Estimated by a model fitted to DFT

Within ML-predicted HSE, Si on Hf's site next to interstitial Na in HfO2 in Pca21 (remark: shallow levels aren't counted) is found to have a transition level ε(+/−) measured from the VBM of 4.87 eV.